C6H9NO3 (space group Pca21, #29) by ML-r²SCAN+rVV10 -> mean electron mass 6.1 m_e
Tl3Ce3HfS8 (space group R-3m) by ML-r²SCAN+rVV10 -> mean electron mass 1.12 m_e
Ba3CaBr4F4 (space group R-3, #148) by ML-r²SCAN+rVV10 -> mean electron mass 0.57 m_e
NaSbTe3 (space group R3m) by ML-r²SCAN+rVV10 -> mean electron mass 0.210 m_e
CeCoO3 (space group Cmcm) by ML-r²SCAN+U -> mean electron mass 23.5 m_e
CsTaN2 (space group Cc, #9) by ML-r²SCAN+rVV10 -> mean electron mass 0.77 m_e
AgHfF5 (space group Immm, #71) by ML-r2SCAN -> mean electron mass 0.66 m_e
Tl6BrF5 (space group C2/m, #12) by ML-r²SCAN+rVV10 -> mean electron mass 0.44 m_e
Ti2SnGeS4 (space group I-4, #82) by ML-HSE06 with spin-orbit coupling where it matters, over all directions -> mean electron mass 0.74 m_e
Y16W7ReO48 (space group P1) by ML-r2SCAN -> mean electron mass 10.2 m_e
SrLiN (space group C2/c, #15) by ML-r2SCAN -> mean electron mass 0.29 m_e
RaSbO2At (space group Cmcm) by ML-r²SCAN+rVV10 -> mean electron mass 0.63 m_e